Calculated results with some random noise added

crystal & system & theory & binding energy for Si_B(+1) + v_N(0) → Si_B–v_N(+1) [eV] \\
\hline
bulk hexagonal BN & silicon on the boron site next to a missing nitrogen atom & approximate HSE06 & 2.37 \\